Machine-learning estimates, not calculations

Calculations on Pb(001) on TaN-ended Ta2N(11−21) (ε-Fe2N structure) with ML-estimated r²SCAN+rVV10 (remark: this method has passed no lab check, and failed one on pairs that react) yield a work of separation of 1.9 J/m².
Calculations on Ti$_{3}$AlC(110) (Pm-3m) on InGaO$_{3}$(11-20) (P6$_{3}$/mmc) with ML-estimated r²SCAN+rVV10 (remark: this method failed a lab check: work of separation) yield a work of separation of 3.8 J/m².
With ML-estimated r²SCAN+rVV10, we obtain for CuZn(110) on TaN-ended Ta2N(11−21) (ε-Fe2N structure) (remark: this method has passed no lab check, and failed one on pairs that react) a work of separation of 3.1 J/m².
With ML-estimated r²SCAN+rVV10, we obtain for P63/mmc Co(0001) on P4/mbm Mo3B2(110) a work of separation of 5.7 J/m².
Calculations on TiIr$_{3}$(110) (Pm-3m) on Zr$_{2}$Ni(110) (I4/mcm) with ML-estimated r²SCAN+rVV10 yield a work of separation of 5.7 J/m².
Calculations on MoP(0001) (P-6m2) on Rh$_{2}$P(100) (Fm-3m) with ML-estimated r²SCAN+rVV10 yield a work of separation of 5.6 J/m².
Calculations on Ta$_{2}$B(001) (I4/mcm) on ScSe(100) (Fm-3m) with ML-estimated r²SCAN+rVV10 yield a work of separation of 1.9 J/m².
Calculations on La$_{2}$O$_{3}$(0001) (P-3m1) on ScAlCO(01-12) (R-3m) with ML-estimated r²SCAN+rVV10 yield a work of separation of 1 J/m².
With ML-estimated r²SCAN+rVV10, we obtain for Rh(111) in contact with TaN(11−20) (ε-TaN type) (remark: this method has passed no lab check, and failed one on pairs that react) a work of separation of 3 J/m².
With ML-estimated r²SCAN+rVV10, we obtain for Au(111) (Fm-3m) on LaPd$_{3}$(100) (Pm-3m) a work of separation of 2.7 J/m².
Calculations on CoGe(001) (C2/m) on WO$_{3}$(001) (P4/nmm) with ML-estimated r²SCAN+rVV10 (remark: this method failed a lab check: work of separation) yield a work of separation of 1.2 J/m².
Calculations on Pd$_{2}$Si(10-10) (P-62m) on PbS(100) (Fm-3m) with ML-estimated r²SCAN+rVV10 (remark: this method failed a lab check: work of separation) yield a work of separation of 1.3 J/m².